Compound & Symmetry & Theory & Result \\
\hline
AgCu$_6$AlLa$_6$Ca$_4$ & C2/m & ML-r²SCAN & magnetization 0.03 T \\
Ir3Te & Cmcm & ML-r²SCAN & reflectivity at the dip 54 % \\
FrNbTe3 & P63mc & ML-r2SCAN+rVV10 & reflectance at a wavelength of 633 nm 31 % \\
GdTlNa$_2$Br$_6$ & P2$_1$ & ML-r²SCAN & highest magnetic moment on any atom 7 Bohr magnetons \\
Mg$_2$Al$_3$As$_2$Au$_2$ & Cmce & ML-r²SCAN & v$_m$ 2.4 km s⁻¹ \\
Sc2RuZnGa4 & Amm2 & ML-r²SCAN & imaginary part of the dielectric constant due to interband transitions at 1 eV 30 \\
NbCuO$_3$ & P2$_1$/c & ML-r²SCAN & vibrational Helmholtz free energy at 298 K 26 meV atom⁻¹ \\
HfMg$_{14}$Ba & P4/mmm & ML-r²SCAN & imaginary part of the dielectric constant due to interband transitions at 5 eV 1.5 \\